Machine-learning estimates, not calculations

At the ML-r2SCAN+rVV10 level, MgAg(110) deposited on KBr(110) (remark: this method failed a lab check: work of separation) shows an ideal work of separation of 0.36 J/m2.
At the ML-r2SCAN+rVV10 level, ScGe(111) deposited on ε-GaSe(0001) (remark: this method failed a lab check: work of separation) shows an ideal work of separation of 0.4 J/m2.
At the ML-r2SCAN+rVV10 level, a Rh(111) coating on PbO(001) (litharge structure) (remark: this method failed a lab check: a work of adhesion's change between two substrates) shows an ideal work of separation of 1.26 J/m2.
According to ML-r2SCAN+rVV10, TiC(100) deposited on AuSn(101̄0) has an ideal work of separation of 1.27 J/m2.
At the ML-r2SCAN+rVV10 level, Fm-3m ScSb(100) on P42/nmc HfO2(001) (remark: this method failed a lab check: work of separation) shows an ideal work of separation of 0.61 J/m2.
According to ML-r2SCAN+rVV10, TiAlN₂(110) [rock salt (100)] deposited on PtGeSe(100) (remark: this method failed a lab check: work of separation) has an ideal work of separation of 1.93 J/m2.
At the ML-r2SCAN+rVV10 level, InSe(0001) [P6₃/mmc] deposited on TlBiTe₂(011̄2) shows an ideal work of separation of 0.17 J/m2.
At the ML-r2SCAN+rVV10 level, P63/mmc Ti(10-11) on Im-3m V(100) shows an ideal work of separation of 4.39 J/m2.
According to ML-r2SCAN+rVV10, Zr₅Al₃C(101̄1) deposited on Pt(100) has an ideal work of separation of 5.41 J/m2.
At the ML-r2SCAN+rVV10 level, hexagonal CdSe(101̄0) deposited on Bi₂O₂Se(101) shows an ideal work of separation of 0.46 J/m2.
According to ML-r2SCAN+rVV10, Fm-3m Rh(111) on Pm-3m KMgF3(100) (remark: this method failed a lab check: work of separation) has an ideal work of separation of 0.69 J/m2.
At the ML-r2SCAN+rVV10 level, Cu₃Ge(001) deposited on TeO₂(101) (remark: this method failed a lab check: work of separation) shows an ideal work of separation of 0.91 J/m2.
At the ML-r2SCAN+rVV10 level, B₆O(0001) deposited on SmSI(0001) shows an ideal work of separation of 0.49 J/m2.
At the ML-r2SCAN+rVV10 level, Pm-3n W(100) on P-3m1 MgI2(0001) (remark: this method failed a lab check: work of separation) shows an ideal work of separation of 0.5 J/m2.
According to ML-r2SCAN+rVV10, Pm-3m HoHg(100) on Pbcn V2C(110) has an ideal work of separation of 3.59 J/m2.
At the ML-r2SCAN+rVV10 level, PtSn(101̄0) deposited on HfC(100) shows an ideal work of separation of 1.33 J/m2.